# Learned estimates of DFT results

Crystal; Symmetry; Functional; Result
CaNb2O6 (calcium metaniobate); P-31m, trigonal; ML-DFT (r2SCAN); hole mass 2.85 m_e
Na5InSe4; P21/m, monoclinic; ML-r²SCAN+rVV10; mean lattice thermal conductivity with one isotope of each element at 300 K by the Boltzmann equation in r2SCAN 0.67 W/(m K)